Estimated by a model fitted to DFT

Within estimated HSE06, interstitial Co next to interstitial F in HfO2 (Pca21) (remark: shallow levels aren't counted) is found to have a (+2/+1) level's depth below the conduction band minimum of 4.29 eV. Ru on C's site next to Se on C's site in C (Fd-3m) was studied in ML-estimated HSE06 (remark: shallow levels aren't counted), where its (+2/+1) level's depth below the conduction band minimum equals 3.64 eV. Within estimated HSE06, the C_O–Cl_O center in theta-Al2O3 (remark: shallow levels aren't counted) is found to have a (+1/0) level's depth below the conduction band minimum of 3.34 eV. The Sc_C–Cr_i center in 4H-CSi (P6_3mc) was studied in ML-estimated HSE06 (remark: shallow levels aren't counted), where its (+2/+1) level's depth below the conduction band minimum equals 2.37 eV. The Mg_Zr–W_Zr center in monoclinic O2Zr was studied in estimated HSE06 (remark: shallow levels aren't counted), where its (0/-1) level's depth below the conduction band minimum equals 1.81 eV. The La_Hf–N_O center in hafnon (HfO4Si) was studied in estimated HSE06 (remark: shallow levels aren't counted), where its (+1/0) level's depth below the conduction band minimum equals 5.71 eV. The Bi_Ge–Co_Ge center in Ge was studied in ML-predicted HSE06 (remark: shallow levels aren't counted), where its (+1/0) level's depth below the conduction band minimum equals 0.63 eV. Within estimated HSE06, the As_B–Mo_B center in c-BN (remark: shallow levels aren't counted) is found to have a (+1/0) level's depth below the conduction band minimum of 1.97 eV. The Cd_Ge–Mn_i center in α-quartz GeO2 (P3_121) was studied in surrogate HSE06 (remark: shallow levels aren't counted), where its (+1/0) level's depth below the conduction band minimum equals 3.66 eV. Within ML-HSE06, the W_In–Zn_In center in InP (remark: shallow levels aren't counted) is found to have a (+2/+1) level's depth below the conduction band minimum of 0.71 eV. Within estimated HSE06, Be on Al's site next to Sr on Al's site in rhombohedral LaAlO3 (R-3c) (remark: shallow levels aren't counted) is found to have a (+1/0) level's depth below the conduction band minimum of 4.67 eV. The Al_Mo–N_i center in 2H-MoS2 (P6_3/mmc) was studied in estimated HSE06 (remark: shallow levels aren't counted), where its (-1/-2) level's depth below the conduction band minimum equals 0.66 eV. Within ML-estimated HSE06, the Ta_Zr–O_i center in ordered Hf0.5Zr0.5O2 (Pc) (atomically ordered alloy) (remark: shallow levels aren't counted) is found to have a (+1/-1) level's depth below the conduction band minimum of 3.48 eV. The W_Al–H_i center in AlN was studied in ML-HSE06 (remark: shallow levels aren't counted), where its (+4/+2) level's depth below the conduction band minimum equals 4.62 eV. Hf on Y's site next to Ti on Y's site in cubic Y2O3 (Ia-3) was studied in estimated HSE06 (remark: shallow levels aren't counted), where its (-1/-2) level's depth below the conduction band minimum equals 0 eV. Within ML-HSE06, C on O's site next to interstitial N in bixbyite In2O3 (Ia-3) (remark: shallow levels aren't counted) is found to have a (+3/+1) level's depth below the conduction band minimum of 0.03 eV.